These calculated values have been blurred a little, so none is exact

1. ZrHfO₄ [Pc, no. 7], aluminum–vacancy complex (Al_Hf–V_O), chemically ordered alloy: approximate HSE06 (-3/-1) level relative to the valence band maximum 5.18 eV
2. 4H-SiC [P63mc], Ge on Si's site next to a vacancy of Si: approximate HSE06 (remark: Ge_Si–v_Si(-4) may not be converged; Ge_Si–v_Si can rearrange into a lower defect; at or just beyond a band edge in HSE06) (-4/-3) level relative to the valence band maximum 3.12 eV
3. baddeleyite-type HfO₂, silicon–vacancy complex (Si_Hf–V_O): approximate HSE06 (-1/0) level relative to the valence band maximum 4.74 eV
4. molybdenite (MoS₂) [P6₃/mmc, no. 194], vacancy–vacancy complex (V_S–V_S): approximate HSE06 (remark: v_S–v_S(-3) has its parts in two layers; v_S–v_S(-4) has its parts in two layers; v_S–v_S(-4) may not be converged; at or just beyond a band edge in HSE06) (-4/-3) level relative to the valence band maximum 1.07 eV
5. 2H-AlN, silicon–nitrogen complex (Si_Al–Nᵢ): approximate HSE06 (remark: the host may rearrange around Si_Al–N_i(-2)) (-2/0) level relative to the valence band maximum 4.77 eV
6. α-Al₂O₃ [R3̄c, no. 167], fluorine–hafnium complex (F_O–Hf_Al): approximate HSE06 (-2/-1) level relative to the valence band maximum 6.98 eV
7. monoclinic ZrO₂ [P2₁/c, no. 14], magnesium–titanium complex (Mg_Zr–Ti_Zr): approximate HSE06 (-3/-2) level relative to the valence band maximum 4.3 eV
8. alpha-GaN, beryllium–iron complex (Be_Ga–Fe_Ga): approximate HSE06 (0/+1) level relative to the valence band maximum 0.16 eV